Machine-learning estimates, not calculations

The Ti_{Al}–Sr_{Al} center in alpha-aluminium oxide (space group R-3c) was studied in ML-estimated DFT-HSE06, where its binding energy (positive if they attract) (Sr_Al(0) + Ti_Al(+1) → Sr_Al–Ti_Al(+1)) equals 0.46 eV.
Within surrogate DFT-HSE06, the Ta_{In}–Sr_{In} center in IGZO (space group P2/m) (chemically ordered alloy) is found to have a binding energy (positive if they attract) (between neutral defects) of 3.34 eV.
C migration by the interstitial mechanism in Si3N4 (space group P63/m) (β-phase, charge 0) was studied in ML-DFT-HSE06, where its migration barrier equals 1.27 eV.
The Mn_{i}–Nb_{Ge} center in tetragonal germanium oxide was studied in ML-DFT-HSE06 (remark: shallow levels aren't counted), where its transition level above valence band (+5/+4) equals 0.12 eV.
Within estimated DFT-HSE06, the Co_{i}–I_{C} center in cubic diamond (carbon) is found to have a binding energy (positive if they attract) (I_C(+1) + Co_i(+1) → I_C–Co_i(+2)) of -0.11 eV.
Within ML-DFT-HSE06, Ti on Hf's site next to W on Hf's site in HfO2 (space group Pca21) (remark: shallow levels aren't counted) is found to have a transition level above valence band (-5/-6) of 5.78 eV.
Within surrogate DFT-HSE06, the Mg_{C}–Cl_{C} center in 3C-silicon carbide (space group F-43m) is found to have a binding energy (positive if they attract) (Cl_C(+3) + Mg_C(0) → Cl_C–Mg_C(+3)) of 0.92 eV.
Within estimated DFT-HSE06, La on Mg's site next to interstitial Be in MgO (space group Fm-3m) (remark: shallow levels aren't counted) is found to have a transition level above valence band (+3/+1) of 4.72 eV.
Within surrogate DFT-r2SCAN, N diffusing interstitially in α-quartz silicon dioxide (q = +3) is found to have a migration barrier of 1.29 eV.
The Cl_{i}–Mg_{Y} center in cubic yttrium(III) oxide (space group Ia-3) was studied in estimated DFT-HSE06 (remark: shallow levels aren't counted), where its transition level below conduction band (+1/0) equals 4.62 eV.
The K_{i}–Mg_{Ce} center in ceria (cerium(IV) oxide) was studied in ML-predicted DFT-HSE06, where its binding energy (positive if they attract) (Mg_Ce(-1) + K_i(+1) → Mg_Ce–K_i(0)) equals 0.92 eV.
Within ML-predicted DFT-HSE06, the V_{Al}–In_{Al} center in wurtzite aluminum nitride (space group P6_3mc) (remark: shallow levels aren't counted) is found to have a transition level above valence band (-1/-2) of 2.43 eV.
The V_{Cd}–Si_{Cd} center in sphalerite-type cadmium telluride was studied in estimated DFT-HSE06, where its binding energy (positive if they attract) (Si_Cd(+2) + v_Cd(0) → Si_Cd–v_Cd(+2)) equals 0.35 eV.
S on P's site next to Ti on Ga's site in zinc-blende GaP (space group F-43m) was studied in ML-predicted DFT-HSE06, where its binding energy (positive if they attract) (Fermi level at the conduction band's bottom) equals 0.89 eV.
As on Si's site next to interstitial vanadium (V, which isn't a vacancy) in diamond cubic Si (space group Fd-3m) was studied in surrogate DFT-HSE06 (remark: shallow levels aren't counted), where its transition level above valence band (+1/0) equals 0.82 eV.
The Mg_{Be}–B_{Be} center in wurtzite beryllia (space group P6_3mc) was studied in ML-DFT-HSE06, where its binding energy (positive if they attract) (B_Be(-4) + Mg_Be(0) → B_Be–Mg_Be(-4)) equals 0.72 eV.
Within ML-estimated DFT-r2SCAN, V_{Ge}-mediated Fe_{Ge} diffusion in diamond-cubic germanium (q = 0) is found to have a migration barrier of 0.92 eV.
Within ML-DFT-HSE06, C on O's site next to interstitial N in bixbyite In2O3 (space group Ia-3) (remark: shallow levels aren't counted) is found to have a transition level above valence band (+5/+3) of 1.48 eV.
The V_{N}–Na_{B} center in hexagonal boron nitride was studied in ML-DFT-HSE06, where its binding energy (positive if they attract) (Na_B(0) + v_N(+1) → Na_B–v_N(+1)) equals 4.18 eV.
I diffusing interstitially in β-gallia (q = +3) was studied in estimated DFT-r2SCAN, where its migration barrier equals 0.9 eV.
Ba migration by the interstitial mechanism in ZrO2 (space group P21/c) (monoclinic, charge +2) was studied in ML-estimated DFT-r2SCAN, where its migration barrier equals 2.03 eV.
Within ML-DFT-HSE06, Mg on W's site next to Mg on W's site in 2H-WS2 (space group P63/mmc) (remark: shallow levels aren't counted) is found to have a transition level below conduction band (-1/-2) of 0.75 eV.
The Si_{Sn}–P_{O} center in α-stannous oxide (space group P4/nmm) was studied in ML-predicted DFT-HSE06, where its binding energy (positive if they attract) (P_O(-1) + Si_Sn(0) → P_O–Si_Sn(-1)) equals 0.28 eV.
Sb migration by the interstitial mechanism in ZnTe (space group F-43m) (zinc-blende, charge -1) was studied in ML-DFT-r2SCAN, where its migration barrier equals 0.68 eV.
Hf on Ga's site next to Se on As's site in zinc-blende GaAs (space group F-43m) was studied in estimated DFT-HSE06, where its binding energy (positive if they attract) (Hf_Ga(+1) + Se_As(+1) → Hf_Ga–Se_As(+2)) equals -0.35 eV.
Within estimated DFT-HSE06, F on Si's site next to interstitial N in zinc-blende SiGe (space group F-43m) (an ordered alloy) is found to have a binding energy (positive if they attract) (Fermi level at the conduction band's bottom) of 1.38 eV.
The Sr_{Ca}–C_{F} center in α-calcium fluoride was studied in surrogate DFT-HSE06, where its binding energy (positive if they attract) (C_F(-2) + Sr_Ca(0) → C_F–Sr_Ca(-2)) equals 0.31 eV.
Au migration by the interstitial mechanism in BAs (space group F-43m) (zinc-blende, charge +1) was studied in ML-predicted DFT-HSE06, where its migration barrier equals 1.12 eV.
Within surrogate DFT-HSE06, the Li_{i}–C_{Zn} center in wurtzite zinc(II) oxide is found to have a binding energy (positive if they attract) (Fermi level at the valence band's top) of -0.29 eV.
Within surrogate DFT-r2SCAN, Pt diffusing interstitially in bulk 2H-molybdenum(IV) sulfide (q = +2) is found to have a migration barrier of 1.15 eV.
Within surrogate DFT-HSE06, Ni on In's site next to Sn on In's site in zinc-blende InP (space group F-43m) is found to have a binding energy (positive if they attract) (Ni_In(0) + Sn_In(+1) → Ni_In–Sn_In(+1)) of 0.02 eV.
Ge diffusing interstitially in zircon-type hafnium orthosilicate (q = +2) was studied in ML-predicted DFT-r2SCAN, where its migration barrier equals 0.94 eV.